According to ML-r2SCAN+rVV10, the InCs₃Te₃(111) surface (Pnma) has an ionization energy of 3.6 eV.

According to ML-r2SCAN+rVV10, the TlRuS₂O₈(101̄4) surface (R3̄) has an ionization energy of 6.1 eV.